Estimated by a model fitted to DFT

We ran estimated r²SCAN+rVV10 on NiB(110) grown on ScSe(100) and found that its work of separation per unit area is 2.6 J m⁻².
When the TiAl-terminated Ti3AlN(111) (antiperovskite type)–Be(0001) interface is calculated with estimated r²SCAN+rVV10 (remark: this method has passed no lab check, and failed one on pairs that react), the interface separation energy is 3.82 J m⁻².
We ran estimated r²SCAN+rVV10 on Zr2InN(0001) grown on Al(100) and found that its work of separation per unit area is 3.8 J m⁻².
When the IrSi(011) (MnP type)–Be(0001) interface is calculated with estimated r²SCAN+rVV10 (remark: this method has passed no lab check, and failed one on pairs that react), the interface separation energy is 2.86 J m⁻².
We ran estimated r²SCAN+rVV10 on Au(111) on Ti-ended Ti2GaC(0001) (211 MAX structure) (remark: this method has passed no lab check, and failed one on pairs that react) and found that its interface separation energy is 4.23 J m⁻².
We ran estimated r²SCAN+rVV10 on NdOBr(001) grown on IrAs3(100) and found that its work of separation per unit area is 0.29 J m⁻².
When VN(100) grown on RbI(110) is calculated with estimated r²SCAN+rVV10 (remark: this method failed a lab check: work of separation), the work of separation per unit area is 0.33 J m⁻².
We ran estimated r²SCAN+rVV10 on Ta2Ni(211) grown on Co2MnSi(111) and found that its work of separation per unit area is 5.15 J m⁻².
We ran estimated r²SCAN+rVV10 on Ho(10-10) grown on Y2BiO2(101) and found that its work of separation per unit area is 2.22 J m⁻².
We ran estimated r²SCAN+rVV10 on ZnSe(110) grown on La2TiO5(001) and found that its work of separation per unit area is 1.16 J m⁻².
We ran estimated r²SCAN+rVV10 on NiAs(10-10) grown on NdGa2(10-11) and found that its work of separation per unit area is 1.98 J m⁻².
We ran estimated r²SCAN+rVV10 on P63/mmc AlTi4N3(0001) on F-43m CdSe(100) (remark: this method failed a lab check: work of separation) and found that its work of separation per unit area is 2.75 J m⁻².
When Ni2Ge(001) grown on hexagonal NbN(10-10) is calculated with estimated r²SCAN+rVV10, the work of separation per unit area is 2.51 J m⁻².
When NiAs(10-10) grown on Te(10-10) is calculated with estimated r²SCAN+rVV10 (remark: this method failed a lab check: work of separation), the work of separation per unit area is 0.46 J m⁻².
We ran estimated r²SCAN+rVV10 on Mg(0001) grown on Cr2AlC(10-10) and found that its work of separation per unit area is 1.81 J m⁻².
When PtGe(101) grown on LaScO3(100) is calculated with estimated r²SCAN+rVV10 (remark: this method failed a lab check: work of separation), the work of separation per unit area is 1.2 J m⁻².
We ran estimated r²SCAN+rVV10 on NdCd(110) grown on Mo3Si(100) and found that its work of separation per unit area is 2.92 J m⁻².
We ran estimated r²SCAN+rVV10 on Pbam Y4C5(010) on I-42d CuGaS2(110) (remark: this method failed a lab check: work of separation) and found that its work of separation per unit area is 1.77 J m⁻².
We ran estimated r²SCAN+rVV10 on La(111) on Nb2O5(111) (B-type pentoxide structure) (remark: this method failed a lab check: a work of adhesion's change between two substrates) and found that its interface separation energy is 2.57 J m⁻².
We ran estimated r²SCAN+rVV10 on Ga2Se3(010) grown on YOF(0001) and found that its work of separation per unit area is 0.34 J m⁻².
We ran estimated r²SCAN+rVV10 on TaN(11-20) [P-6m2] grown on NiGe(101) and found that its work of separation per unit area is 3.07 J m⁻².
When CrGeTe3(0001) grown on CdF2(111) is calculated with estimated r²SCAN+rVV10, the work of separation per unit area is 0.45 J m⁻².
We ran estimated r²SCAN+rVV10 on Ru2B3(10-12) grown on CoAl(100) and found that its work of separation per unit area is 5.62 J m⁻².
We ran estimated r²SCAN+rVV10 on Zn(0001) grown on CaAg(001) and found that its work of separation per unit area is 1.62 J m⁻².
We ran estimated r²SCAN+rVV10 on Ac(110) grown on WSi2(110) and found that its work of separation per unit area is 2.47 J m⁻².
When R-3c LaCuO3(10-14) on Cmcm ScGe2(021) is calculated with estimated r²SCAN+rVV10, the work of separation per unit area is 2.89 J m⁻².
We ran estimated r²SCAN+rVV10 on LaPd3(110) grown on TlBiS2(10-14) (remark: this method failed a lab check: work of separation) and found that its work of separation per unit area is 1.73 J m⁻².
We ran estimated r²SCAN+rVV10 on Ni3Sn4(20-1) grown on Mo2C(101) and found that its work of separation per unit area is 3.24 J m⁻².
When Zn(0001) grown on SrCaSi(100) is calculated with estimated r²SCAN+rVV10 (remark: this method failed a lab check: work of separation), the work of separation per unit area is 1.3 J m⁻².
When RuAl(110) on HfSi(210) (FeB structure) is calculated with estimated r²SCAN+rVV10 (remark: this method has passed no lab check, and failed one on pairs that react), the interface separation energy is 3.85 J m⁻².
When HoTl(111) grown on Na2PtO2(011) is calculated with estimated r²SCAN+rVV10 (remark: this method failed a lab check: work of separation), the work of separation per unit area is 1.3 J m⁻².
We ran estimated r²SCAN+rVV10 on R-3m Ca2AsI(10-14) on Fm-3m BaS(100) and found that its work of separation per unit area is 0.91 J m⁻².